Within ML-DFT-r2SCAN, Ca2RhS6Ta (P21/c, monoclinic) is found to have a hole effective mass of 1.56 m0.
Within ML-DFT-r2SCAN, As9Bi4Ca3Fe12Ti2 (Pnma, orthorhombic) is found to have a room-temperature resistivity of 146 μΩ cm.
Na4Au2BiP (Amm2) was studied in ML-DFT-HSE06, where its predicted band-gap energy equals 0.71 eV.
orthorhombic Bi2O5Si (Cmc21, orthorhombic) was studied in ML-HSE06, on the structure from r²SCAN, where its ion-clamped dielectric constant equals 4.39.
Within ML-r²SCAN+rVV10, non-crystalline As-Se (47 at.% Se, balance As) (remark: a learned potential made the glass) is found to have a formation energy E_f of 0.01 eV/atom.
an AlNiRu(101) slab (Cmcm, orthorhombic) was studied in ML-DFT-r2SCAN, where its E_surf equals 2.29 J/m².
Within ML-DFT-HSE06, a GaS3Sr(110) slab (C2/c, monoclinic) (from the bulk band edges) is found to have an ionization potential (IP) of 6.15 eV.
non-crystalline Al-La-Ti-O (cation ratio Al:La:Ti = 41:40:19) was studied in ML-DFT-r2SCAN (remark: a learned potential made the glass), where its static dielectric constant equals 17.8.